Surrogate-model predictions

| Crystal | Method | Remark | Work of separation [J/m²] |
|---|---|---|---|
| Zr$_{5}$Si$_{3}$(10-11)/SrF$_{2}$(110) junction | ML-r2SCAN+rVV10 | this method failed a lab check: work of separation | 0.9 |